Estimates, from a fitted model

# ML-estimated band gap [eV]; ML-estimated Vickers hardness [GPa]; ML-estimated Young's modulus [GPa]
K2ZrTeO6 | 3.66 8 240
GdMn4B3O10 | 4.11 6.8 128
BaTi4Sc4O15 | 3.59 9 219
Be3As2 | 1.33 6.0 130
La4I3NSe3 | 2.72 2.3 48.1
Fe3O7Sb | 2.17 9 226
Rb0.08Ag2.92SNO3 | 2.48 1.7 27.1
ZrAg2P2O8 | 3.70 4.2 80
Cs2AgBi0.21Sb0.79Br6 | 2.14 0.77 23.2
In0.64Ga0.36As | 0.64 4.5 82
Ga1.15Sb0.85Te0.3 | 0.72 3.9 76
Al0.67C0.33N | 4.83 12 173
MgBiSe2 | 0.74 1.4 62
Sn0.97Al0.03O2 | 3.91 12 260
Cs2Se | 3.26 0.40 15.3
Rb2AgPSe4 | 2.03 1.1 20.7